Surrogate-model predictions

α-quartz SiO2, interstitial carbon atom adjacent to an interstitial lithium atom by ML-predicted HSE06 (remark: shallow levels aren't counted) => (2+/+) charge transition level above the VBM 2.22 eV
rutile GeO2 in P42/mnm, Fe on Ge's site next to N on O's site by ML-HSE06 (remark: shallow levels aren't counted) => (5+/4+) charge transition level above the VBM 0 eV
monoclinic HfO2 in P2_1/c, #14, aluminum replacing hafnium adjacent to an interstitial nickel atom by ML-HSE06 (remark: shallow levels aren't counted) => (+/0) charge transition level above the VBM 2.56 eV
wurtzite GaN in P6_3mc, #186, tin replacing gallium adjacent to an interstitial manganese atom by surrogate HSE06 (remark: shallow levels aren't counted) => (2+/+) charge transition level above the VBM 1.8 eV
β-Ga2O3 in C2/m, #12, molybdenum replacing gallium adjacent to molybdenum replacing gallium by ML-HSE06 (remark: shallow levels aren't counted) => (3+/2+) charge transition level above the VBM 1.71 eV
cubic diamond (C), oxygen substitutional adjacent to a tellurium substitutional by ML-HSE06 (remark: shallow levels aren't counted) => (2+/+) charge transition level above the VBM 1.43 eV
2H-MoS2, tin replacing molybdenum adjacent to an interstitial nitrogen atom by ML-HSE06 (remark: shallow levels aren't counted) => (0/−) charge transition level above the VBM 0.35 eV
hexagonal La2O3 in P-3m1, #164, germanium replacing lanthanum adjacent to nitrogen replacing oxygen by ML-estimated HSE06 (remark: shallow levels aren't counted) => (4+/3+) charge transition level above the VBM 1.74 eV
4H-SiC in P63mc, Te on Si's site next to a vacancy of C by ML-predicted HSE06 (remark: shallow levels aren't counted) => (+/0) charge transition level above the VBM 1.51 eV
alpha-Al2O3 in R-3c, Hf on Al's site next to Lu on Al's site by ML-HSE06 (remark: shallow levels aren't counted) => (0/−) charge transition level above the VBM 7.02 eV
wurtzite AlN in P63mc, Ga on Al's site next to La on Al's site by surrogate HSE06 (remark: shallow levels aren't counted) => (2+/+) charge transition level above the VBM 0.05 eV
wurtzite ZnO in P6_3mc, #186, boron replacing zinc adjacent to carbon replacing oxygen by estimated HSE06 (remark: shallow levels aren't counted) => (5+/3+) charge transition level above the VBM 0.3 eV
zinc-blende SiGe in F-43m, Be on Si's site next to a vacancy of Ge, an ordered alloy by ML-predicted HSE06 (remark: shallow levels aren't counted) => (0/−) charge transition level above the VBM 0.15 eV
Si2N2O in Cmc2_1, #36, arsenic replacing silicon adjacent to an interstitial sodium atom by surrogate HSE06 (remark: shallow levels aren't counted) => (2+/0) charge transition level above the VBM 2.74 eV
rutile SnO2, interstitial chlorine atom adjacent to an interstitial hydrogen atom by surrogate HSE06 (remark: shallow levels aren't counted) => (2+/0) charge transition level above the VBM 2.78 eV
monoclinic ZrO2 in P21/c, Sc on Zr's site next to interstitial K by surrogate HSE06 (remark: shallow levels aren't counted) => (+/0) charge transition level above the VBM 0.42 eV